Surrogate-model predictions

* ferroelectric orthorhombic HfO2, S_O–F_i center: ML-HSE06 hybrid DFT binding energy (positive if they attract) (S_O(+4) + F_i(+1) → S_O–F_i(+5)) 2.63 eV
* 4H-SiC, B_Si–N_i center: ML-HSE06 hybrid DFT (remark: shallow levels aren't counted) transition level above valence band (-1/-2) 2.83 eV
* alpha-Ge, Cl_Ge–H_i center: surrogate HSE06 hybrid DFT binding energy (positive if they attract) (Cl_Ge(+1) + H_i(+1) → Cl_Ge–H_i(+2)) 1.84 eV
* wurtzite AlN [P6_3mc], Zn_Al–C_i center: surrogate HSE06 hybrid DFT binding energy (positive if they attract) (between neutral defects) 2.65 eV
* β-Ga2O3 [C2/m], K_Ga–Li_i center: ML-HSE06 hybrid DFT (remark: shallow levels aren't counted) transition level above valence band (+2/+1) 0.36 eV
* c-In2O3, Nb_In–H_i center: surrogate HSE06 hybrid DFT (remark: shallow levels aren't counted) transition level above valence band (+3/+1) 2.57 eV
* zinc-blende GaP [F-43m], As on Ga's site next to Sr on Ga's site: estimated HSE06 hybrid DFT (remark: shallow levels aren't counted) transition level above valence band (0/-1) 1.51 eV
* zinc-blende InP [F-43m], As on In's site next to As on In's site: ML-HSE06 hybrid DFT binding energy (positive if they attract) (between neutral defects) 0.36 eV
* beta-Si3N4, C_N–C_N center: surrogate HSE06 hybrid DFT (remark: shallow levels aren't counted) transition level above valence band (0/-1) 2.59 eV
* monoclinic ZrO2 [P21/c], Na on Zr's site next to interstitial Cr: ML-HSE06 hybrid DFT binding energy (positive if they attract) (Na_Zr(-3) + Cr_i(+1) → Na_Zr–Cr_i(-2)) 1.32 eV
* zinc-blende GaAs [F-43m], Be_Ga–Na_Ga center: estimated HSE06 hybrid DFT (remark: shallow levels aren't counted) transition level above valence band (0/-1) 0.13 eV
* 2H-MoS2 [P6_3/mmc], Be_i–Na_i center: estimated HSE06 hybrid DFT binding energy (positive if they attract) (Be_i(0) + Na_i(+1) → Be_i–Na_i(+1)) 0.25 eV
* rhombohedral LaAlO3 [R-3c], K on Al's site next to interstitial vanadium (V, which isn't a vacancy): ML-estimated HSE06 hybrid DFT (remark: shallow levels aren't counted) transition level above valence band (+4/+3) 0.57 eV
* α-quartz SiO2 [P3221], interstitial K next to interstitial Li: ML-predicted HSE06 hybrid DFT binding energy (positive if they attract) (K_i(+1) + Li_i(+1) → K_i–Li_i(+2)) -1.02 eV
* Hf1 O4 Zr1 [Pc], Al_Hf–V_Zr center, ordered alloy structure: ML-predicted HSE06 hybrid DFT binding energy (positive if they attract) (Al_Hf(0) + v_Zr(0) → Al_Hf–v_Zr(0)) 1.06 eV
* Si-I, V_Si–Fe_i center: ML-predicted HSE06 hybrid DFT binding energy (positive if they attract) (v_Si(-1) + Fe_i(+1) → v_Si–Fe_i(0)) 2.1 eV
* wurtzite BeO [P6_3mc], Ca_Be–Ca_Be center: estimated HSE06 hybrid DFT binding energy (positive if they attract) (Ca_Be(+1) + Ca_Be(+1) → Ca_Be–Ca_Be(+2)) 0.12 eV
* wurtzite GaN [P6_3mc], W_Ga–Y_Ga center: ML-estimated HSE06 hybrid DFT (remark: shallow levels aren't counted) transition level above valence band (+1/0) 2.9 eV
* sapphire (Al2O3), Hf_Al–Sb_Al center: surrogate HSE06 hybrid DFT (remark: shallow levels aren't counted) transition level above valence band (-1/-2) 7.36 eV
* CuAu-I ordered InGaAs2 [P-4m2], Mg on Ga's site next to Ta on In's site, an ordered alloy: ML-HSE06 hybrid DFT (remark: shallow levels aren't counted) transition level above valence band (+1/0) 0.59 eV
* hafnon (HfSiO4), Sc_Hf–Si_Hf center: estimated HSE06 hybrid DFT binding energy (positive if they attract) (Sc_Hf(0) + Si_Hf(+1) → Sc_Hf–Si_Hf(+1)) 0.63 eV
* anatase TiO2 [I41/amd], Ga on Ti's site next to interstitial Cu: surrogate HSE06 hybrid DFT (remark: shallow levels aren't counted) transition level above valence band (+2/+1) 0.7 eV
* Sc2O3 [Ia-3], Co migration by the interstitial mechanism, bixbyite, charge +2: ML-r2SCAN meta-GGA migration barrier 1.47 eV
* O4 Si1 Zr1 [I4_1/amd], migration of the platinum interstitial, zircon-type, q=+2: ML-r2SCAN meta-GGA migration barrier 1.06 eV